README: all listed values are machine-learned estimates of what the stated method would give and should not be cited as calculations or measurements. Some random noise has been added.

The estimated HSE06 number for the binding energy of one Au atom in an interstitial position adjacent to Bi at a site normally held by As in AlAs (F-43m) (remark: all defects neutral) is 0.45 eV.
The table lists the estimated HSE06 binding energy (energy released when two neutral defects form a neutral pair) for As at a site normally held by Mo with an extra Hf atom on the monolayer as its nearest neighbour in monolayer MoTe2 as 2.9 eV.
The estimated HSE06 prediction for the pairwise binding energy of hexagonal La2O3 with one Co atom in an interstitial position sitting right next to As at a site normally held by O (remark: all defects neutral) is 3.65 eV.
Checked the estimated HSE06 binding energy (drop in energy from two distant neutral defects to one neutral pair) for interstitial B immediately neighbouring Al on the Si sublattice in Si3N4 (P63/m) and got 5.4 eV.
When Nb on the Zr sublattice as a nearest neighbour of P occupying one O site in ZrO2 (P21/c) is treated with estimated HSE06, the pair stabilization energy (energy saved by combining two neutral defects into a neutral complex) is 2.62 eV.
For a complex of substitutional Ti on the Si site and an extra Zn atom between lattice sites at nearest-neighbour separation in SiC (F-43m), the pair dissociation energy (energy needed to split the neutral pair into isolated neutral defects) at the estimated HSE06 level of theory is about 1.15 eV.
